## As0.38Se0.38Te0.18Ge0.06 glass
ML-r2SCAN+rVV10 results
remark: a learned potential made the glass
formation energy: 0.0 eV/atom

## CuZn(110) bonded to rock salt-type ScN(001)
ML-r2SCAN+rVV10 results
remark: this method failed a lab check
interfacial work of separation: 1.3 J/m2

## amorphous Ga7Mg9Ba68Se16
ML-r2SCAN+rVV10 results
remark: a learned potential made the glass
formation energy: -0.6 eV/atom

## yttrium rhodium oxide (YRhO3) (#62)
ML-r²SCAN results
isotope-pure κph at T = 300 K, averaged over directions (BTE, r2SCAN): 6 W/m-K

## Ta(110) bonded to SiC(10−10) (4H type)
ML-r2SCAN+rVV10 with HSE06 band edges results
Schottky barrier Φn: 1.4 eV

## SrBAl3O7 (#4)
ML-r²SCAN results
low-frequency dielectric constant: 8

## Pd (#194), palladium vacancy diffusion, path: the easiest
ML-r2SCAN on a learned potential's paths results
migration barrier Em: 0.9 eV

## Rb2SiO3 (P21/c)
ML-r2SCAN+D4 results
modulus of rigidity: 17 GPa

## Y4PdCd (F-43m)
ML-r²SCAN results
formation energy per atom: -0.5 eV/atom

## C14H10O5 (P-3m1)
ML-r2SCAN+rVV10 results
estimated energy band gap: 2.5 eV

## amorphous SiO2/HfO2 with an oxide layer of 50% Lu and 50% W
ML-r²SCAN results
remark: a learned potential made the glass; this method failed a lab check; the HfO2 is largely crystalline
ΔVth: -0.10 V

## BaMg2Bi2(10-11) with a BeS(100) overlayer
ML-r2SCAN+rVV10 with HSE06 band edges results
valence-band edge of BeS above that of BaMg2Bi2: -2.6 eV